Surrogate-model predictions for known or invented materials (not first-principles results):

SrAuF6 (space group C2/m, No. 12) / ML-r2SCAN meta-GGA / effective mass (holes) 10.1 m₀
BaCaV4N8 (space group P-31m, No. 162) / ML-r2SCAN meta-GGA / effective mass (holes) 1.79 m₀
C22H36N2O8S2 (space group P-1, No. 2) / ML-r2SCAN+rVV10 / effective mass (holes) 12.0 m₀
CdCaTiO4 (space group Pna21) / ML-r2SCAN meta-GGA / effective mass (holes) 3.22 m₀
NaCa4Si2As4P (space group P21/c, No. 14) / ML-HSE06 with spin-orbit coupling where it matters, averaged at 300 K, over all directions / ⟨m_h*⟩ (HSE06) 0.82 m₀
Ca3Mg2Ti3S11 (space group Pnma) / ML-r2SCAN meta-GGA / effective mass (holes) 1.15 m₀
CsCuNi3GePS9 (space group I4/mcm, No. 140) / ML-r2SCAN+rVV10 / effective mass (holes) 5.0 m₀
Ba2TeS5 (space group C2/c, No. 15) / ML-r2SCAN meta-GGA / effective mass (holes) 1.38 m₀
TlMnCsCl4 (space group P21/m, No. 11) / ML-r2SCAN+U+rVV10 / effective mass (holes) 3.4 m₀
YNbF6 (space group R-3m, No. 166) / ML-r2SCAN meta-GGA / effective mass (holes) 10.6 m₀
KNa5MgAlAs7 (space group P-1, No. 2) / ML-HSE06 with spin-orbit coupling where it matters, averaged at 300 K, over all directions / ⟨m_h*⟩ (HSE06) 1.17 m₀
Al7Co7Au2O22 (space group R-3) / ML-r2SCAN+U / effective mass (holes) 5.3 m₀
Ga2Si2O7 (space group P21/c, No. 14) / ML-r2SCAN meta-GGA / effective mass (holes) 4.4 m₀
Cs2InCl5 (space group Pnma, No. 62) / ML-r2SCAN+rVV10 / effective mass (holes) 7.3 m₀
Ba2GeSe2S2 (space group P21/m, No. 11) / ML-r2SCAN+rVV10 / effective mass (holes) 0.76 m₀
NaHf2RuO7 (space group R-3m, No. 166) / ML-r2SCAN meta-GGA / effective mass (holes) 3.15 m₀
BaAlNbO5 (space group C2/c, No. 15) / ML-r2SCAN meta-GGA / effective mass (holes) 2.93 m₀
Y5AgSe8 (space group I-4, No. 82) / ML-r2SCAN+rVV10 / effective mass (holes) 0.95 m₀
ScIn2CrS6 (space group C2) / ML-r2SCAN+rVV10 / effective mass (holes) 1.38 m₀
La2MgPuO6 (space group P21/c, No. 14) / ML-r2SCAN meta-GGA / effective mass (holes) 10.7 m₀
Na2DyNbS8 (space group Cm) / ML-r2SCAN meta-GGA / effective mass (holes) 1.40 m₀
Nd3Si2S8Br (space group C2/c, No. 15) / ML-HSE06 with spin-orbit coupling where it matters, averaged at 300 K, over all directions / ⟨m_h*⟩ (HSE06) 1.80 m₀
CsTl3Ce2S6 (space group C2/m) / ML-r2SCAN+rVV10 / effective mass (holes) 1.03 m₀
BaMg2MoN4 (space group Pmn21) / ML-r2SCAN meta-GGA / effective mass (holes) 2.08 m₀
NaAgGeSeS (space group P4/nmm) / ML-r2SCAN meta-GGA / effective mass (holes) 0.280 m₀
CuGaSnS4 (space group I-4, No. 82) / ML-HSE06 with spin-orbit coupling where it matters, averaged at 300 K, over all directions / ⟨m_h*⟩ (HSE06) 1.26 m₀
KLa(NH2)4 (space group C2/c, No. 15) / ML-r2SCAN meta-GGA / effective mass (holes) 5.0 m₀
MgBeSe2 (space group I-42d, No. 122) / ML-r2SCAN, without spin-orbit coupling, averaged at 300 K, over all directions / mean hole effective mass m_h* 0.85 m₀
CaFeIO6 (space group P312, No. 149) / ML-r2SCAN meta-GGA / effective mass (holes) 13.8 m₀
CaS2 (space group Pa-3, No. 205) / ML-r2SCAN meta-GGA / effective mass (holes) 1.61 m₀
FrFeCr2O8 (space group Pmna, No. 53) / ML-r2SCAN+U / effective mass (holes) 7.5 m₀
RbBaVAs6S13 (space group C2/c, No. 15) / ML-r2SCAN+rVV10 / effective mass (holes) 3.5 m₀